Machine-learning estimates, not calculations

Within surrogate r2SCAN+rVV10, hexagonal Cr<sub>2</sub>AlC(0001) on a tetragonal Na<sub>2</sub>HgO<sub>2</sub>(001) substrate (remark: this method failed a lab check: work of separation) is found to have an interfacial work of separation of 0.64 J/m2.

orthorhombic CrB(111) on a cubic LaSe(100) substrate was studied in surrogate r2SCAN+rVV10, where its interfacial work of separation equals 1.99 J/m2.

Within surrogate r2SCAN+rVV10, TaN(10-11) [P-6m2] on an α-Ga(001) substrate is found to have an interfacial work of separation of 3.14 J/m2.

Within surrogate r2SCAN+rVV10, Fm-3m ThGe(100) on F-43m CuI(100) (remark: this method failed a lab check: work of separation) is found to have an interfacial work of separation of 1.07 J/m2.

Pm-3n V3Sb(110) on Cmcm HfTe5(010) was studied in surrogate r2SCAN+rVV10, where its interfacial work of separation equals 2.59 J/m2.

I4/mcm Zr2Ni(211) on P-6m2 NbN(10-10) was studied in surrogate r2SCAN+rVV10, where its interfacial work of separation equals 4.06 J/m2.

Within surrogate r2SCAN+rVV10, CsCl-type TmTl(111) on an antifluorite Ir<sub>2</sub>P(111) substrate is found to have an interfacial work of separation of 3.25 J/m2.

Within surrogate r2SCAN+rVV10, cubic ZnS(110) on a NaCl-type LuN(100) substrate is found to have an interfacial work of separation of 0.6 J/m2.

Within surrogate r2SCAN+rVV10, hexagonal TaS<sub>2</sub>(0001) on a cubic YB<sub>6</sub>(110) substrate is found to have an interfacial work of separation of 1.69 J/m2.

body-centered tetragonal In(110) on a rhombohedral RbLaO<sub>2</sub>(10-14) substrate was studied in surrogate r2SCAN+rVV10 (remark: this method failed a lab check: work of separation), where its interfacial work of separation equals 0.63 J/m2.

tetragonal Nb<sub>3</sub>Si<sub>2</sub>(111) on a tetragonal CuAl<sub>2</sub>(211) substrate was studied in surrogate r2SCAN+rVV10, where its interfacial work of separation equals 3.34 J/m2.

Within surrogate r2SCAN+rVV10, P6/mmm ScB2(11-20) on I4/mmm SrO2(001) (remark: this method failed a lab check: work of separation) is found to have an interfacial work of separation of 5.37 J/m2.